Machine-learning estimates, not calculations

formula & space group & system & method & remark & (+/2+) CTL above the VBM [eV] \\
\hline
wurtzite GaN & P63mc & Mo on Ga's site next to interstitial Fe & estimated hybrid DFT (HSE06) & shallow levels aren't counted & 1.59 \\